Within ML-DFT (r2SCAN), Ta2Rh5Ga [Pbam] is found to have a formation energy of -0.7 eV/atom.
Within ML-DFT (r2SCAN), tetragonal LaCoNiAs2 [P4/nmm] is found to have a formation energy of -0.9 eV/atom.